Calculated results with some random noise added

Within approximate HSE06, a nearest-neighbor pair of Ge in place of one Y atom and Al replacing an Y atom in bixbyite Y2O3 (remark: the host may rearrange around Al_Y–Ge_Y(+3)) is found to have a transition level below conduction band (+3/+2) of 5.3 eV.
Within approximate HSE06, the nearest-neighbour pair of a vacant Ga site and a vacant N site in wurtzite GaN is found to have a transition level below conduction band (0/-1) of 2.22 eV.
Within approximate HSE06, As on the B site paired with a B vacancy in cubic BAs is found to have a depth of the +1/0 level below the CBM of 1.77 eV.
A single H interstitial immediately neighbouring S on the O sublattice in m-HfO2 was studied in approximate HSE06 (remark: a level of S_O–H_i may be missing), where its ε(+1/-1) measured down from the conduction band edge equals 1.17 eV.
Au on Si's site next to Sn on Si's site in silicon was studied in approximate HSE06 (remark: at or just beyond a band edge in HSE06), where its +2/+1 transition level relative to the CBM (downward) equals 1.03 eV.
Within approximate HSE06, an interstitial H atom adjacent to the H interstitial in wurtzite AlN (P63mc) is found to have a ε(0/-2) measured down from the conduction band edge of 1.15 eV.
The Si vacancy beside a Ga atom occupying a Si site in 4H-SiC was studied in approximate HSE06 (remark: Ga_Si–v_Si(0) can rearrange into a lower defect; Ga_Si–v_Si(-1) can rearrange into a lower defect; Ga_Si–v_Si can rearrange into a lower defect), where its E_C − ε(0/-1) equals 2.33 eV.
A complex of an Y atom occupying a Ca site and the F vacancy in CaF2 (Fm-3m) was studied in approximate HSE06, where its energy of the +1/0 transition below the conduction band bottom equals 1.42 eV.